Surrogate-model predictions

With surrogate r2SCAN+rVV10, we obtain for cubic ZnS(100) on a CoAsS(010) substrate an interface separation energy of 0.93 J m-2.

With surrogate r2SCAN+rVV10, we obtain for α-W(100) on an AgInSe2(110) substrate (remark: this method failed a lab check: work of separation) an interface separation energy of 2.5 J m-2.

With surrogate r2SCAN+rVV10, we obtain for Cmc21 Sr2Nb2O7(010) on Pbam Bi2Al4O9(010) an interface separation energy of 0.74 J m-2.

Calculations on NiF2(101) on a CaAl4O7(100) substrate with surrogate r2SCAN+rVV10 yield an interface separation energy of 1.15 J m-2.